Surrogate-model predictions

At the ML-estimated hybrid DFT (HSE06) level, molybdenum incorporated on the indium sublattice complexed with titanium incorporated on the indium sublattice in bixbyite In2O3 (No. 206) shows an association energy for Mo_In• + Ti_In• -> (Mo_In–Ti_In)•• (positive means attraction) of -0.29 eV.
According to surrogate hybrid DFT (HSE06), carbon incorporated on the antimony sublattice complexed with lithium at an interstitial site in GaSb has an association energy for C_Sb′ + Li_i• -> (C_Sb–Li_i)× (positive means attraction) of 0.21 eV.
According to ML-estimated hybrid DFT (HSE06), boron incorporated on the silicon sublattice complexed with indium incorporated on the silicon sublattice in 4H-SiC (No. 186) has an association energy for B_Si× + In_Si× -> (B_Si–In_Si)× (positive means attraction) of 0.79 eV.
At the surrogate hybrid DFT (HSE06) level, phosphorus incorporated on the oxygen sublattice complexed with zinc incorporated on the aluminum sublattice in alpha-Al2O3 (No. 167) (remark: shallow levels aren't counted) shows an E_CBM - E(-1/-2) of 3.82 eV.
At the surrogate hybrid DFT (HSE06) level, tungsten incorporated on the hafnium sublattice complexed with tungsten incorporated on the hafnium sublattice in baddeleyite-type HfO2 (remark: shallow levels aren't counted) shows an E_CBM - E(-1/-2) of 0.64 eV.
At the estimated DFT (r2SCAN) level, scandium-vacancy-assisted migration of scandium-site calcium in bixbyite Sc2O3 (No. 206) (q=-4) shows a migration barrier of 2.52 eV.
At the ML-hybrid DFT (HSE06) level, lanthanum incorporated on the zinc sublattice complexed with nickel at an interstitial site in ZnO shows an association energy for La_Zn• + Ni_i× -> (La_Zn–Ni_i)• (positive means attraction) of 0.08 eV.
At the ML-hybrid DFT (HSE06) level, Sr on C's site next to interstitial O in C (Fd-3m) shows an association energy for Fermi energy at the valence band edge (positive means attraction) of 3.56 eV.